Rough figures, taken from calculations and perturbed at random

Calculations on C substituting for Al with one Ti atom in place of a host Al atom as its nearest neighbour in α-Al2O3 with approximate HSE06 (remark: C_Al–Ti_Al(-1) has rearranged away from the named sites; C_Al–Ti_Al(-3) has rearranged away from the named sites) yield a position of the -1/-3 level above the VBM of 5.95 eV.